{"compound": "tetragonal Ba₂CsSb₂Zr", "space_group": "P4/nmm", "method": "ML-r2SCAN+rVV10", "bare plasma frequency ω_pl [eV]": 1.60}
{"compound": "Zr10GaSb6", "space_group": "P-31m", "method": "ML-DFT (r2SCAN)", "bare plasma frequency ω_pl [eV]": 2.41}
{"compound": "orthorhombic Cr₄NaSi₄", "space_group": "Cmcm", "method": "ML-r2SCAN, from the Fermi surface", "⟨ħω_p⟩ [eV]": 1.71}
{"compound": "hexagonal HfMnZn₂", "space_group": "P6₃/mmc", "method": "ML-DFT (r2SCAN)", "bare plasma frequency ω_pl [eV]": 3.04}